Estimates, from a fitted model

Columns: ML-estimated linear thermal expansion coefficient [10⁻⁶ K⁻¹]; ML-estimated atomic volume [Å^3]
Ge3Pd5: 15.4 14.98
Ta1.81Sn2.19: 8.7 21.0
BaBr3Rb: 35.8 39.1
Ca3Fe2Tc3O12: 9.4 11.79
Mg2O8SrV2: 10.9 12.19
Fe2WZn: 9.6 12.88
LiTiF6: 24.5 12.45
AlCo2P2: 10.9 12.43
H2Ni2TeO6 [P63/mcm]: 14.4 9.60
BaGeN2: 9.1 16.29
Al3VO7: 6.4 11.06
Cl3In2O9Rb3: 38.1 19.07
SiZn2: 13.6 17.36
ZrTi0.9Sn0.1O4: 7.2 11.19
CuGa6O10: 7.5 10.36
Cr2Se4Ti: 12.2 19.48
ZnCo2Te4: 13.2 22.3
LuS0.98Se0.02: 12.3 19.16
O6TeW [#14]: 8.2 12.22
EuKMo2O8: 12.2 15.12
Fe2Ni3O9W: 9.8 10.18
Ag4Se23Tb6Zr6: 10.1 25.1
Mn0.05Co0.95 [Fm-3m]: 12.0 11.34
LuSbTe3: 13.5 31.6